Surrogate-model predictions

With ML-HSE06, we obtain for the Zr_C-V_C pair in the 0 charge state in diamond an activation energy for migration of 9.59 eV.
With ML-estimated HSE06, we obtain for a La_Ga substitution next to Sc at a Ga site in wurtzite GaN a binding energy (positive if they attract) (La_Ga(+1) + Sc_Ga(0) → La_Ga–Sc_Ga(+1)) of 0.08 eV.
Calculations on Cl on O's site next to a vacancy of Sn in rutile SnO2 with ML-predicted HSE06 (remark: shallow levels aren't counted) yield a +1/0 level, VBM-referenced of 1.61 eV.
Calculations on the nearest-neighbour configuration of interstitial F and the K_i defect in zinc-blende GaAs with ML-HSE06 yield an equilibrium binding energy at mid-gap of 0.56 eV.
With surrogate HSE06, we obtain for the Fe_Al substitutional defect as a nearest neighbour of Si on the Al sublattice in wurtzite AlN a binding energy (positive if they attract) (Fe_Al(-1) + Si_Al(+1) → Fe_Al–Si_Al(0)) of 0.7 eV.
Calculations on Ta on Zn's site next to interstitial O in InGaZnO4 [P2/m] (an ordered alloy) with ML-HSE06 yield a neutral complex dissociation energy of 2.51 eV.
Calculations on Au migration by the interstitial mechanism in CaF2 [Fm-3m] (fluorite-type, charge -1) with surrogate r2SCAN yield a migration barrier of 1.01 eV.
Calculations on the first-neighbour pair formed by substitutional S on the As site and Ta substituting for B in cubic BAs with ML-HSE06 yield a binding energy (positive if they attract) (S_As(+1) + Ta_B(+1) → S_As–Ta_B(+2)) of 0.06 eV.
Calculations on a complex of N substituting for Si and interstitial Co at nearest-neighbour separation in silicon with ML-HSE06 yield a binding energy of the complex formed via N_Si(-1) + Co_i(+1) → N_Si–Co_i(0) of 1.57 eV.
Calculations on Mn at a Hf site next to a N atom occupying an O site in monoclinic HfO2 with ML-estimated HSE06 (remark: shallow levels aren't counted) yield a +3/+2 thermodynamic level (from VBM) of 1.26 eV.
With surrogate HSE06, we obtain for Br migration by the interstitial mechanism in Cu2O [Pn-3m] (cuprite, charge -1) a migration barrier of 0.27 eV.
With surrogate HSE06, we obtain for a nearest-neighbor pair of a Cu atom at an interstitial site and an Al_i interstitial in corundum (Al2O3) a binding energy for E_F pinned at the valence band's top of -2.44 eV.
With ML-estimated HSE06, we obtain for the O monovacancy and substitutional Cl on the O site side by side in sinoite (Si2N2O) (remark: shallow levels aren't counted) a transition level above valence band (+3/+1) of 0.77 eV.
Calculations on a complex of Pd on the Si sublattice and Al at a site normally held by C at nearest-neighbour separation in 4H-SiC with estimated HSE06 (remark: shallow levels aren't counted) yield a ε(+2/+1) referenced to the valence band edge of 0.21 eV.
With ML-estimated HSE06, we obtain for a complex of Ge occupying one Ga site and a single Co interstitial at nearest-neighbour separation in β-Ga2O3 an energy gain upon Ge_Ga(+1) + Co_i(+1) → Ge_Ga–Co_i(+2) of -0.49 eV.
Calculations on the nearest-neighbour configuration of the H interstitial and Fe at an interstitial site in alpha-quartz SiO2 with ML-predicted HSE06 yield a binding energy (positive if they attract) (between neutral defects) of 1.67 eV.
With ML-predicted HSE06, we obtain for I on O's site next to La on Zr's site in monoclinic ZrO2 a fixed-charge binding energy for I_O(+3) + La_Zr(-1) → I_O–La_Zr(+2) of 1.15 eV.
With ML-predicted r2SCAN, we obtain for the Ar interstitial in the 0 charge state in HfZrO4 [Pc] (ordered ferroelectric) a migration energy of 1.54 eV.
Calculations on the nearest-neighbour configuration of Mo occupying one Sr site and Al on the Ti sublattice in tetragonal SrTiO3 [I4/mcm] with ML-predicted HSE06 (remark: shallow levels aren't counted) yield a transition level below conduction band (+2/+1) of 1.67 eV.
Calculations on C occupying one La site as a nearest neighbour of the Zr_La substitutional defect in rhombohedral LaAlO3 [R-3c] with ML-estimated HSE06 (remark: shallow levels aren't counted) yield a -4/-5 thermodynamic level (from VBM) of 5.29 eV.
Calculations on the Mg_Ga-V_Sb pair in zinc-blende GaSb with estimated HSE06 (remark: shallow levels aren't counted) yield a location of ε(0/-2) above the valence band edge of 0.56 eV.
Calculations on Be on Mo's site next to Zn on Mo's site in 2H-MoS2 [P63/mmc] with ML-HSE06 yield a fixed-charge binding energy for Be_Mo(0) + Zn_Mo(0) → Be_Mo–Zn_Mo(0) of 1.09 eV.
Calculations on a nearest-neighbor pair of Y substituting for W and Nb in place of one W atom in 2H-WS2 [P63/mmc] with estimated HSE06 yield an energy gain upon Nb_W(-1) + Y_W(0) + h⁺ → Nb_W–Y_W(0) of 0.3 eV.
Calculations on P_O bound to a nearest-neighbour O vacancy [+3] in In2O3 (bixbyite) with ML-r2SCAN yield a migration energy of 2.09 eV.
Calculations on a complex of one Sr atom in place of a host Mg atom and one Li atom in an interstitial position at nearest-neighbour separation in MgO [Fm-3m] with surrogate HSE06 (remark: shallow levels aren't counted) yield a position of the +1/-1 level above the VBM of 6.51 eV.
Calculations on a Zr atom occupying a Si site beside Ga in place of one Hf atom in hafnon, HfSiO4 with ML-predicted HSE06 (remark: shallow levels aren't counted) yield a 0/-1 level relative to the VBM of 0.87 eV.
Calculations on C migration by the interstitial mechanism in InP [F-43m] (zinc-blende, charge +4) with estimated r2SCAN yield a diffusion barrier of 1.71 eV.
With ML-estimated r2SCAN, we obtain for the -2 state of S_i in GeO2 [P42/mnm] (rutile) a long-range migration barrier of 0.74 eV.
With estimated r2SCAN, we obtain for Cd in interstitial configuration carrying total charge +2 in Y2O3 (bixbyite) a migration barrier of 0.97 eV.
With surrogate HSE06, we obtain for P at a site normally held by B and Mo at a site normally held by B on neighbouring sites in h-BN [P63/mmc] a Fermi-level-dependent binding energy at mid-gap of 0.56 eV.
Calculations on a pair made of an interstitial vanadium atom and interstitial Te in cadmium telluride with estimated HSE06 yield a pair binding energy (positive if bound) for Teᵢ× + vanadiumᵢ× → (Teᵢ-vanadiumᵢ)× of 0.55 eV.